Q: What does ML-HSE06 hybrid DFT give for Zn16Se6S5O5 [P-1]?
A: The ion-clamped dielectric constant is 5.33.

Q: What does ML-r2SCAN, quasi-harmonic to first order give for PbSn3O8 [Immm]?
A: The mean linear thermal expansion coefficient at 300 K from r2SCAN is 4.0 10⁻⁶/K.

Task: estimate the ML-r2SCAN+U result for a neutral Co vacancy in Co3TeO6 [R3] (Co-rich).
Answer: defect formation enthalpy ΔH$_f$ 3.61 eV

Q: What does ML-r2SCAN meta-GGA give for Sc5Si3 on CdSe(0001)?
A: The specific interfacial energy is -1.22 J/m2.

Q: What does ML-r2SCAN+rVV10 with HSE06 band edges give for a $\mathrm{As_{Al}}$ center in ordered AlSb$_{0.5}$As$_{0.5}$ [No. 115] (under the most favorable growth conditions for the defect) (remark: further charges may be stable)?
A: The formation energy for E$_F$ in the middle of the band gap is 2.24 eV.

Q: What does ML-r2SCAN with HSE06 band edges give for a $\mathrm{Mg_{Cu}}$ center in AlCu$_2$BS$_4$ [No. 82] (remark: further charges may be stable)?
A: The trap level E$_t$ − E$_v$ (+/0) is 2.83 eV.

Q: What does ML-r2SCAN with HSE06 band edges give for GaN (0001) with a BaSi overlayer (remark: this method failed a lab check)?
A: The electron barrier height is 0.35 eV.

Task: estimate the ML-HSE06 hybrid DFT result for CsLi3P4N3O5 [Cc].
Answer: estimated E$_g$ 3.95 eV

Q: What does ML-r2SCAN+rVV10 give for RuSe$_2$ (100) deposited on CuGaS$_2$ (110) (remark: this method failed a lab check)?
A: The ideal work of separation is 0.89 J/m2.

Q: What does ML-HSE06 hybrid DFT give for CeMnAs (cerium manganese arsenide) [No. 62]?
A: The estimated E$_g$ is 0.08 eV.

Q: What does ML-r2SCAN meta-GGA give for intermetallic ZnNiAl$_2$ [No. 63]?
A: The shear modulus is 64 GPa.

Q: What does ML-r2SCAN+rVV10 give for glassy SiO$_2$–Nb$_2$O$_5$–Bi$_2$O$_3$–P$_2$O$_5$ (81.7 mol% SiO$_2$, 8.3 mol% Nb$_2$O$_5$, 5.3 mol% Bi$_2$O$_3$, 4.7 mol% P$_2$O$_5$) (remark: a learned potential made the glass)?
A: The density (d) is 3.02 g/cm^3.

Q: What does ML-r2SCAN meta-GGA give for Hf2Au on InAs(110)?
A: The specific interfacial energy is 0.19 J/m2.

Task: estimate the ML-r2SCAN+U and HSE06 result for Nd$_2$Mg$_2$Fe$_3$O$_9$ (neodymium magnesium iron oxide) [No. 115].
Answer: static dielectric constant ε$_0$ 23.2

Q: What does ML-r2SCAN+rVV10 with HSE06 band edges give for interstitial S in K2CaSn2S4 [C2/m] (remark: further charges may be stable)?
A: The trap level E$_t$ − E$_v$ (+/0) is 0.08 eV.

Q: What does ML-HSE06 hybrid DFT give for Nb$_3$S$_3$NO$_3$ [No. 8]?
A: The ion-clamped dielectric constant is 7.88.